Estimated by a model fitted to DFT

[surrogate r2SCAN+rVV10] FeSn(10-10)/LaPd3(111): work of separation = 2.18 J m⁻²
[surrogate r2SCAN+rVV10] F-43m ZnTe(110) on R-3m GeSb2Te4(0001): work of separation = 0.2 J m⁻²
[surrogate r2SCAN+rVV10] Ta(100)/Ti2O(01-11): work of separation = 3.35 J m⁻²
[surrogate r2SCAN+rVV10] RbAlF4(100)/GdNbO4(110): work of separation = 1.1 J m⁻²
[surrogate r2SCAN+rVV10] Ni(001) on NiGe(011) (MnP structure) (remark: this method has passed no lab check, and failed one on pairs that react): work of separation = 3.31 J m⁻²
[surrogate r2SCAN+rVV10] BiSe2(100)/KZnF3(100): work of separation = 0.56 J m⁻²
[surrogate r2SCAN+rVV10] Pnma ZrPtGe(100) on Fm-3m LiH(100) (remark: this method failed a lab check: work of separation): work of separation = 1.16 J m⁻²
[surrogate r2SCAN+rVV10] BaCu2S2(001)/KO(111): work of separation = 0.66 J m⁻²
[surrogate r2SCAN+rVV10] Pm-3m KZnF3(100) on Pbcn Rh2O3(100): work of separation = 1.15 J m⁻²
[surrogate r2SCAN+rVV10] Li2Se(110)/KErS2(10-14): work of separation = 0.6 J m⁻²
[surrogate r2SCAN+rVV10] SrSn2As2(0001)/Al(110): work of separation = 0.67 J m⁻²
[surrogate r2SCAN+rVV10] Ti-terminated Ti2SC(0001) (211 MAX type)/Cr(110) interface (remark: this method has passed no lab check, and failed one on pairs that react): work of separation = 4.15 J m⁻²
[surrogate r2SCAN+rVV10] BaO-terminated BaZrO3(001) (cubic perovskite type)/Ce(111) interface (remark: this method failed a lab check: a work of adhesion's change between two substrates): work of separation = 1.19 J m⁻²
[surrogate r2SCAN+rVV10] PaIr3(111)/PtTe(0001): work of separation = 2.13 J m⁻²
[surrogate r2SCAN+rVV10] P63/m Ti3Se4(10-10) on Im-3m Li(110): work of separation = 1.59 J m⁻²
[surrogate r2SCAN+rVV10] Mo(100)/Y2BiO2(103): work of separation = 2.56 J m⁻²